Estimates, from a fitted model

# ML-estimated elastic stiffness constant C11 [GPa]; ML-estimated enthalpy of formation [eV/atom]; ML-estimated compression modulus [gigapascals]
YCu0.92Te0.08 | 113 -0.31 71
F6Se | 8.9 -1.6 6.9
Ru0.86V0.14 | 480 -0.07 290
AgBiCs2F6 | 73 -2.4 44
MgTi2 | 138 0.01 78
Ca3Ga2O12Zr3 | 274 -3.3 160
Cr0.38Pt5.62As | 272 -0.15 230
Pb3ZnNb2O9 (Pm-3m) | 164 -2.1 110
VGaO4 | 223 -2.3 110
Ti3Bi5.17Li1.83 | 99 -0.41 63
B2O4SiV | 286 -2.3 120
Pr0.97Er0.03 | 50 -0.07 30
Ti1.08Nb0.9Cr3.618Mn0.402 | 308 -0.08 200
AlF9Sc2 | 237 -4.1 75
Hg0.98Ba0.02Se | 63 -0.26 52
Sc0.36In0.64N | 240 -0.78 140